compound & symmetry & case & method & result \\
\hline
Sr$_{2}$Ag$_{4}$Zn$_{3}$Au & P-4m2 & - & ML-r²SCAN & real part of the relative permittivity at 633 nm -16 \\
Rb4Ti3VP4O20 & Pm & - & ML-r2SCAN+U and HSE06 & highest figure of merit for piezoelectric energy harvesting 1.0 GPa \\
F-43m ScPtSb(110) on I-42d AgGaSe2(110) & - & - & ML-r2SCAN+rVV10 & interfacial dipole -0.7 eV \\
MgPdAgIn & F-43m & - & ML-r²SCAN & vibrational free energy at 200 K -8 meV per atom \\
CuAuS$_{4}$ & P2/c & - & ML-r²SCAN & high-frequency edge of the phonon DOS 458 cm^-1 \\
SrB$_{2}$O$_{3}$(OH)$_{2}$ & P2/c & 300 K & ML-r²SCAN & median mean free path Λ of thermal energy carriers 19 nm \\
Sr5Al3Ag8Pd3 & P21/m & - & ML-r²SCAN & min. plasma freq. 2.6 eV \\
MnGaPd$_{14}$ & Amm2 & - & ML-r²SCAN & electronic DOS at the Fermi energy 1.0 per eV per atom \\
Zr$_{3}$Co$_{2}$Ru & P4/mmm & - & ML-r²SCAN & electronic DOS at the Fermi energy 0.46 per eV per atom \\
Co2CrZnN & P4/mmm & - & ML-r²SCAN & degree of transport spin polarisation -2 % \\
Ba$_{3}$Sr$_{2}$Hf$_{5}$Te$_{10}$ & I4/mmm & - & ML-r²SCAN & ε$_{2}$ at 1 eV excluding the intraband (Drude) term 9 \\
Ca$_{4}$AuIn$_{3}$ & P4/mmm & - & ML-r²SCAN & elastic modulus c$_{13}$ 37 GPa \\
AgMg$_{2}$AlTe$_{4}$ & I-42m & 300 K & ML-r2SCAN+rVV10 & phonon thermal diffusivity D$_{ph}$ 2.3 mm²/s \\
Pd$_{6}$InNi & P4/mmm & - & ML-r²SCAN & R(650 nm) 68 % \\
Ca$_{2}$Ge$_{3}$Bi$_{2}$F$_{21}$ & P1 & - & ML-r2SCAN+U and HSE06 & electronic part of the polarisability (α$_{el}$) 28 Å³ per formula unit \\
Ca3Sn2S7 & Pbam & - & ML-r²SCAN & predicted band gap in the presence of spin-orbit coupling 0.9 eV \\
Nd5Bi3 & P63/mcm & - & ML-r2SCAN+rVV10 & real part of the relative permittivity at 633 nm 6 \\
GeNF & Pmmn & - & ML-HSE06 & predicted min. direct gap (incl. SOC) 3.5 eV \\
Ca$_{3}$SnZn$_{8}$ & R3m & - & ML-r²SCAN & R(550 nm) 75 % \\
Rb$_{2}$Pt(NS$_{2}$)$_{4}$Br$_{2}$ & P2$_{1}$/c & - & ML-r²SCAN & mass per unit volume 3.3 g/cc \\
Mg$_{2}$Al$_{5}$Bi & Pbam & - & ML-r²SCAN & ratio of absorption cross-section to particle volume for a small sphere suspended in water at wavelengths of 400 to 700 nm 5.2 μm²/μm³ \\
TlNdP$_{4}$O$_{12}$ & P2$_{1}$/c & - & ML-r²SCAN & index of refraction 1.7 \\
V$_{6}$TiFe$_{5}$ & Immm & - & ML-r²SCAN & largest principal plasma frequency 4.1 eV \\
SbRu$_{6}$Ga$_{5}$ & Cmmm & - & ML-r²SCAN & Poisson ratio (ν) 0.30 \\